Surrogate-model predictions

{"compound": "hexagonal boron nitride", "system": "Fe-N pair (Fe_{B}–N_{B})", "method": "estimated HSE06 hybrid DFT", "binding energy of the complex for EF at the VBM (isolated defects minus complex) [eV]": 0.32}
{"compound": "wurtzite AlN", "space_group": "P63mc", "system": "C on N's site next to Zn on Al's site", "method": "estimated HSE06 hybrid DFT", "binding energy of the complex for C_{N}^••• + Zn_{Al}^× -> (C_{N}–Zn_{Al})^••• (isolated defects minus complex) [eV]": 3.17}
{"compound": "β-Ga2O3", "space_group": "C2/m", "system": "Mn on Ga's site next to interstitial Ga", "method": "estimated HSE06 hybrid DFT", "binding energy of the complex for Mn_{Ga}^× + Ga_{i}^••• -> (Mn_{Ga}–Ga_{i})^••• (isolated defects minus complex) [eV]": 0.74}
{"compound": "zinc-blende CdTe", "space_group": "F-43m", "system": "Ag on Cd's site next to B on Cd's site", "method": "ML-predicted HSE06 hybrid DFT", "binding energy of the complex for Ag_{Cd}′ + B_{Cd}^• -> (Ag_{Cd}–B_{Cd})^× (isolated defects minus complex) [eV]": 0.36}
{"compound": "monoclinic HfO2", "space_group": "P21/c", "system": "Nb on Hf's site next to interstitial Na", "method": "ML-HSE06 hybrid DFT", "binding energy of the complex for EF at midgap (isolated defects minus complex) [eV]": -0.08}
{"compound": "wurtzite ZnO", "space_group": "P63mc", "system": "Ga on Zn's site next to Se on O's site", "method": "estimated HSE06 hybrid DFT", "binding energy of the complex for EF at the VBM (isolated defects minus complex) [eV]": -0.44}
{"compound": "α-alumina", "system": "Ga-Ta pair (Ga_{Al}–Ta_{Al})", "method": "ML-estimated HSE06 hybrid DFT", "binding energy of the complex for Ga_{Al}^× + Ta_{Al}^• -> (Ga_{Al}–Ta_{Al})^• (isolated defects minus complex) [eV]": 0.09}
{"compound": "ordered Hf0.5Zr0.5O2", "space_group": "Pc, #7", "system": "B-Ti pair (B_{Hf}–Ti_{Hf}), ordered alloy structure", "method": "surrogate HSE06 hybrid DFT", "binding energy of the complex for B_{Hf}′′ + Ti_{Hf}′′ -> (B_{Hf}–Ti_{Hf})′′′′ (isolated defects minus complex) [eV]": -0.14}
{"compound": "anatase TiO2", "space_group": "I41/amd", "system": "C on O's site next to F on O's site", "method": "surrogate HSE06 hybrid DFT", "binding energy of the complex for EF at the CBM (isolated defects minus complex) [eV]": 0.28}
{"compound": "wurtzite GaN", "space_group": "P63mc", "system": "Li on Ga's site next to interstitial Cl", "method": "estimated HSE06 hybrid DFT", "binding energy of the complex for EF at the CBM (isolated defects minus complex) [eV]": 1}
{"compound": "monoclinic ZrO2", "space_group": "P21/c", "system": "Ba on Zr's site next to Si on Zr's site", "method": "ML-estimated HSE06 hybrid DFT", "binding energy of the complex for Ba_{Zr}^× + Si_{Zr}^× -> (Ba_{Zr}–Si_{Zr})^× (isolated defects minus complex) [eV]": 1.8}
{"compound": "zinc-blende ZnS", "system": "Sn-Ti pair (Sn_{Zn}–Ti_{Zn})", "method": "surrogate HSE06 hybrid DFT", "binding energy of the complex for neutral defects (isolated defects minus complex) [eV]": 0.38}
{"compound": "diamond (carbon)", "system": "Cu-K pair (Cu_{i}–K_{i})", "method": "ML-estimated HSE06 hybrid DFT", "binding energy of the complex for neutral defects (isolated defects minus complex) [eV]": 2.89}
{"compound": "α-quartz germanium dioxide", "system": "Ba-Mn pair (Ba_{Ge}–Mn_{i})", "method": "estimated HSE06 hybrid DFT", "binding energy of the complex for Ba_{Ge}′ + Mn_{i}^•• -> (Ba_{Ge}–Mn_{i})^• (isolated defects minus complex) [eV]": 2.89}
{"compound": "zinc-blende GaSb", "space_group": "F-43m", "system": "As on Ga's site next to Sr on Ga's site", "method": "estimated HSE06 hybrid DFT", "binding energy of the complex for As_{Ga}^× + Sr_{Ga}′ -> (As_{Ga}–Sr_{Ga})′ (isolated defects minus complex) [eV]": 0.23}
{"compound": "molybdenite (molybdenum disulfide)", "space_group": "P63/mmc, #194", "system": "O-Mn pair (O_{S}–Mn_{i})", "method": "surrogate HSE06 hybrid DFT", "binding energy of the complex for neutral defects (isolated defects minus complex) [eV]": 0.17}
{"compound": "cubic BAs", "space_group": "F-43m", "system": "Zr on B's site next to a vacancy of B", "method": "ML-estimated HSE06 hybrid DFT", "binding energy of the complex for Zr_{B}^• + Vac_{B}′′ -> (Zr_{B}–Vac_{B})′ (isolated defects minus complex) [eV]": 1.69}
{"compound": "4H-silicon carbide", "system": "Ag-Sn pair (Ag_{Si}–Sn_{C})", "method": "estimated HSE06 hybrid DFT", "binding energy of the complex for EF at the VBM (isolated defects minus complex) [eV]": 1.7}
{"compound": "alpha-quartz silica", "system": "Be-Mg pair (Be_{Si}–Mg_{Si})", "method": "ML-predicted HSE06 hybrid DFT", "binding energy of the complex for Be_{Si}′ + Mg_{Si}′′ -> (Be_{Si}–Mg_{Si})′′′ (isolated defects minus complex) [eV]": -0.77}
{"compound": "bixbyite In2O3", "space_group": "Ia-3", "system": "F on O's site next to Sr on In's site", "method": "ML-estimated HSE06 hybrid DFT", "binding energy of the complex for neutral defects (isolated defects minus complex) [eV]": 2.76}
{"compound": "cubic Y2O3", "space_group": "Ia-3", "system": "Ge on Y's site next to interstitial K", "method": "ML-predicted HSE06 hybrid DFT", "binding energy of the complex for Ge_{Y}′′′ + K_{i}^• -> (Ge_{Y}–K_{i})′′ (isolated defects minus complex) [eV]": 1.62}
{"compound": "diamond-cubic germanium", "space_group": "Fd-3m, #227", "system": "Bi-Te pair (Bi_{Ge}–Te_{Ge})", "method": "ML-estimated HSE06 hybrid DFT", "binding energy of the complex for EF at the VBM (isolated defects minus complex) [eV]": -0.69}
{"compound": "beta-silicon nitride", "space_group": "P63/m, #176", "system": "Sn-Ta pair (Sn_{Si}–Ta_{Si})", "method": "ML-predicted HSE06 hybrid DFT", "binding energy of the complex for EF at midgap (isolated defects minus complex) [eV]": 0.02}
{"compound": "InGaZnO4 (IGZO)", "space_group": "P2/m, #10", "system": "P-Ta pair (P_{Zn}–Ta_{In}), ordered alloy structure", "method": "ML-estimated HSE06 hybrid DFT", "binding energy of the complex for P_{Zn}^••• + Ta_{In}^•• -> (P_{Zn}–Ta_{In})^••••• (isolated defects minus complex) [eV]": -1.3}